* BaSrSc2Rh (No. 123): ML-r²SCAN interband contribution to ε2 at 0.75 eV 32
* La5MgTi4 (No. 166): ML-r²SCAN interband contribution to ε2 at 0.75 eV 62
* Ca5La5Ag2Rh4 (No. 156): ML-r²SCAN interband contribution to ε2 at 0.75 eV 46
* La4Y3 (No. 139): ML-r²SCAN interband contribution to ε2 at 0.75 eV 48
* LaRu2RhAl4 (No. 166): ML-r²SCAN interband contribution to ε2 at 0.75 eV 35
* BaCu2AuAl (Imm2): ML-r²SCAN interband contribution to ε2 at 0.75 eV 51
* ZrPt7Sn2 (No. 139): ML-r²SCAN interband contribution to ε2 at 0.75 eV 31
* Mg6Zr2Si3Pd (No. 139): ML-r²SCAN interband contribution to ε2 at 0.75 eV 26